Machine-learning estimates, not calculations

P63/mmc Be(10-10) on R-3m PtTe(0001) was studied in ML-predicted r2SCAN+rVV10, where its separation work equals 1.1 J/m^2. Pm-3m SrHg (100)/R-3m MoB2 (01-12) was studied in ML-predicted r2SCAN+rVV10, where its separation work equals 2.15 J/m^2.